| Formula | Symmetry | Case | Method | Result |
|---|---|---|---|---|
| BaTiV2O8 | C2/c | - | ML-r²SCAN | hole density-of-states effective mass 6 m0 |
| P4/mmm TaRu(101) on Fm-3m Co2FeAl(110), fit 2 | - | - | ML-r²SCAN+rVV10 | contact potential difference Φ(TaRu) − Φ(Co2FeAl) -0.1 eV |
| Li3Pb2US6 | C2/m | - | ML-r²SCAN+rVV10 | crystal binding energy relative to isolated atoms 4.2 eV per atom |
| MnRbO | I4/mmm, tetragonal | - | ML-r²SCAN+rVV10 and r²SCAN | integrated IR intensity (strongest peak) 637 km/mol |
| Zn3Co2Fe3 | Immm, orthorhombic | - | ML-r²SCAN | Fermi-level density of states 0.43 per eV per atom |
| SrCdB2O5 | C2 | - | ML-r²SCAN | spacing of the two lowest CBs 2.7 eV |
| Cs2TiBr4F2 | C2/m | - | ML-r²SCAN | r2SCAN band gap without spin-orbit coupling 1.9 eV |
| Sn2Zr8C3N3 | P-3m1, trigonal | - | ML-r²SCAN | resistivity × MFP, worst axis 52 ×10⁻¹⁶ Ω m² |
| RbTmS2(10-14) (R-3m)/ZnF2(100) (P4_2/mnm) junction | - | - | ML-r²SCAN+rVV10 | potential step due to the interface dipole -1.3 eV |
| CrIn4Te2 | C2/m, monoclinic | - | ML-r²SCAN+rVV10 | C13 21 GPa |
| MgSnSi2O6 | C2/c, monoclinic | - | ML-r²SCAN | mean atomic volume 12 Å³/atom |
| Pr2Te4O11 | C2/c, monoclinic | - | ML-r²SCAN | Poisson ratio 0.23 |
| BeSb2Te4 | R-3m, rhombohedral | - | ML-r²SCAN+rVV10 and r²SCAN | ω_LO,max 439 cm-1 |
| GaSmLi2Te3S10 | Pmm2, orthorhombic | - | ML-r²SCAN+rVV10 | C66 22 GPa |
| MgBi2Nb2O9 | I4/mmm | - | ML-GW (G₀W₀@r²SCAN) | predicted direct gap E_g,dir with spin-orbit coupling included 3.7 eV |
| ZnTa | P4/mmm, tetragonal | (001) slab | ML-r²SCAN | mean tensile surface stress (τ_11 + τ_22)/2 2.2 N/m |